Neural-network predictions.

P4/nmm LiOH(001) on P63mc GaN(10-10) by ML-r²SCAN+rVV10 with HSE06 band edges => band offset VBM(LiOH) − VBM(GaN) -2.44 eV